According to ML-r2SCAN+rVV10, Fm-3m NaCl(100) on P21/m PbTi3O7(001) (remark: this method failed a lab check) has a work of separation of 0.59 J/m².
At the ML-r2SCAN+rVV10 level, an orthorhombic CaTiO3(100)/SrS3(100) [P-42_1m] junction (remark: this method failed a lab check) shows a work of separation of 0.91 J/m².
At the ML-r2SCAN+rVV10 level, a trigonal Tm2O2S(0001)/orthorhombic Y4C5(010) junction (remark: this method failed a lab check) shows a work of separation of 1.45 J/m².
At the ML-r2SCAN+rVV10 level, a cubic BaF2(111)/orthorhombic GeS(001) junction (remark: this method failed a lab check) shows a work of separation of 0.26 J/m².
At the ML-r2SCAN+rVV10 level, a cubic Cu3Au(111)/orthorhombic BaSi2O5(100) junction (remark: this method failed a lab check) shows a work of separation of 0.37 J/m².
According to ML-r2SCAN+rVV10, a cubic PtP2(110)/hexagonal V2AlC(0001) junction (remark: this method failed a lab check) has a work of separation of 4.37 J/m².
At the ML-r2SCAN+rVV10 level, a cubic Al(100)/rhombohedral RbSmS2(10-14) junction (remark: this method failed a lab check) shows a work of separation of 0.62 J/m².
According to ML-r2SCAN+rVV10, a hexagonal TaS2(0001)/rhombohedral Al2O3(01-12) junction, fit 2 (remark: this method failed a lab check) has a work of separation of 0.46 J/m².
At the ML-r2SCAN+rVV10 level, Pa-3 PdSb2(100) on C2/c Y2GeO5(20-1) (remark: this method failed a lab check) shows a work of separation of 0.59 J/m².
At the ML-r2SCAN+rVV10 level, a rhombohedral BaTiO3(11-20)/cubic Cu(111) junction, fit 2 (remark: this method failed a lab check) shows a work of separation of 1.16 J/m².
According to ML-r2SCAN+rVV10, a hexagonal YSi2(10-11)/orthorhombic Bi2Al4O9(010) junction (remark: this method failed a lab check) has a work of separation of 0.71 J/m².
At the ML-r2SCAN+rVV10 level, Fd-3m Si(110) on Ama2 Sr2SnS4(010) (remark: this method failed a lab check) shows a work of separation of 1.05 J/m².
At the ML-r2SCAN+rVV10 level, a tetragonal HfO2(001)/cubic ZnTe(110) junction (remark: this method failed a lab check) shows a work of separation of 0.39 J/m².
At the ML-r2SCAN+rVV10 level, a monoclinic Ni3Sn4(001)/cubic UO3(110) junction, fit 2 (remark: this method failed a lab check) shows a work of separation of 1.07 J/m².
According to ML-r2SCAN+rVV10, P-3m1 Co2AlSi2(11-20) on P-6m2 WC(10-11), fit 4 (remark: this method failed a lab check) has a work of separation of 3.83 J/m².
According to ML-r2SCAN+rVV10, Pnma GdGaO3(001) on P21/c LaTaO4(001), fit 2 (remark: this method failed a lab check) has a work of separation of 1.67 J/m².